Machine-learning estimates, not calculations

1. 4H-SiC, N interstitial next to Al replacing Si: ML-estimated hybrid DFT (HSE06) binding energy (positive if they attract) (Fermi level at the valence band's top) 1.42 eV
2. o-HfO2 [#29], K interstitial next to Mg replacing Hf: estimated hybrid DFT (HSE06) binding energy (positive if they attract) (Fermi level at the host's own trapped hole's level) 0.38 eV